# Machine-learning estimates for materials that may not exist

hexagonal ZrW₄C₅ (101̄2) in P6₃/mmc; ML-r2SCAN; vacuum work function: 4.64 eV
orthorhombic LaMg₄Ni (001) in Pmma; ML-r2SCAN; vacuum work function: 3.01 eV
hexagonal Sc₃Mo₂Ti₃ (101̄0) in P6₃/mcm; ML-r2SCAN; vacuum work function: 3.30 eV
tetragonal TiNiAl₂ (110) in P4/mmm; ML-r2SCAN; vacuum work function: 4.37 eV
orthorhombic HfVRe (211) in Imma; ML-r2SCAN; vacuum work function: 4.01 eV
orthorhombic Mg₆Pd (021) in Cmcm; ML-r2SCAN; vacuum work function: 3.62 eV
monoclinic Ni₄ZnIn (312̄) in C2/m; ML-r2SCAN; vacuum work function: 4.65 eV
tetragonal CrNi₆Mg (102) in P4/mmm; ML-r2SCAN; vacuum work function: 4.39 eV
hexagonal CaPdIn (101̄2) in P6̄2m; ML-r2SCAN; vacuum work function: 3.38 eV
tetragonal Er₃WN₃ (101) in P4/nmm; ML-r2SCAN; vacuum work function: 2.81 eV
cubic Zr₄Ti₂Ga₃FeNi₂ (111) in Fm3̄m; ML-r2SCAN; vacuum work function: 3.60 eV
orthorhombic V₅Ge (110) in Cmmm; ML-r2SCAN; vacuum work function: 4.28 eV
Ga4GeAs3 in I-42m, (101) surface; ML-r2SCAN+rVV10; vacuum work function: 4.83 eV
trigonal Ni₂Ga₂Al (0001) in P3̄m1; ML-r2SCAN; vacuum work function: 4.58 eV
orthorhombic Zr₂TaRu (011) in Imm2; ML-r2SCAN; vacuum work function: 3.54 eV
HfMnCoIr5Ru4 in P4/mbm, (110) surface; ML-r2SCAN; vacuum work function: 4.63 eV